formula, symmetry, system, theory, remark, transition level above valence band (0/-1) [eV]
LiMg4Ir2H13, P63/mmc, H vacancy, ML-r²SCAN with HSE06 band edges, further charges may be stable, 3.3
Cu2LiAsSe4, No. 121, missing Se atom (v_Se), ML-HSE06, further charges may be stable, 0.8
ZnCdSe2, No. 31, substitutional Li on the Cd site (Li_Cd), ML-r²SCAN+rVV10 with HSE06 band edges, further charges may be stable, 0.1
In2SrSe4, No. 70, substitutional Mg on the Sr site (Mg_Sr), ML-DD-RSH-CAM, further charges may be stable, 2.8